{"compound": "a-AlO₁.₀₉N₀.₂₇/monolayer molybdenum ditelluride", "method": "ML-r2SCAN with hybrid band edges", "remark": "a learned potential made the glass; this method failed a lab check", "conduction band offset of Al₁O₁.₀₉N₀.₂₇ with respect to MoTe₂ [eV]": 1.33}
{"compound": "La2O3", "space_group": "Ia-3", "system": "O vacancy", "method": "ML-r2SCAN with HSE06 band edges", "remark": "further charges may be stable", "charge-state transition level (-/0) referenced to the VBM [eV]": 4.60}